Approximate values: calculated results with some random noise added.

We consider the O-O pair (OAs–OAs) in zinc blende aluminum arsenide (F$\bar{4}$3m) (remark: the host may rearrange around O_As–O_As(0)), for which the approximate HSE06 binding energy (positive if they attract) (between neutral defects) is 1.7 eV.
For the Mg-P pair (MgGa–PN) in wurtzite gallium nitride (P6$_{3}$mc) (remark: Mg_Ga–P_N can rearrange into a lower defect), we find the approximate HSE06 binding energy (positive if they attract) (between neutral defects) to be about 0.39 eV.
In approximate HSE06, the binding energy (positive if they attract) (between neutral defects) associated with B on Si's site next to interstitial K in α-quartz SiO2 (P3221) is 6.99 eV.
The binding energy (positive if they attract) (between neutral defects) that approximate HSE06 assigns to the F-H pair (F$_{O}$–H$_{i}$) in cubic scandium oxide (Ia$\bar{3}$) is 3.58 eV.
Approximate HSE06 predicts the binding energy (positive if they attract) (between neutral defects) for Mg on Ga's site next to Sn on Ga's site in zinc-blende GaAs (F-43m) to be about 1.6 eV.
The approximate HSE06 result for the binding energy (positive if they attract) (between neutral defects) of the P-Se pair (PIn–SeP) in zinc blende indium phosphide (F$\bar{4}$3m) is about 0.79 eV.
For the C-O pair (CN–ON) in sinoite (disilicon dinitride oxide) (remark: C_N–O_N(0) has rearranged away from the named sites), the binding energy (positive if they attract) (between neutral defects) at the approximate HSE06 level of theory is about 3.06 eV.
Next is the F-Mg pair (FC–MgSi) in 4H-silicon carbide, where approximate HSE06 puts the binding energy (positive if they attract) (between neutral defects) at 5.7 eV.
With approximate HSE06, the binding energy (positive if they attract) (between neutral defects) for the Ga-P pair (GaSi–PSi) in α-quartz silica (P3$_{2}$21) is 6.79 eV.
Evaluating the binding energy (positive if they attract) (between neutral defects) for the Fe-H pair (Fe$_{Ga}$–H$_{i}$) in wurtzite gallium nitride (P6$_{3}$mc) with approximate HSE06 gives 2.3 eV.
For the N-Li pair (N$_{O}$–Li$_{i}$) in wurtzite zinc oxide (P6$_{3}$mc), we find the approximate HSE06 binding energy (positive if they attract) (between neutral defects) to be 2.0 eV.
